Surrogate-model predictions

Pm-3m HoHg(110) on R-3m RbLaS2(10-14) by ML-r2SCAN+rVV10 (remark: this method failed a lab check: work of separation) => work of separation 0.99 J/m²
Zr(101̄0) [P6₃/mmc] on top of MoC(101̄0) [P6̄m2] by ML-r2SCAN+rVV10 => work of separation 5.39 J/m²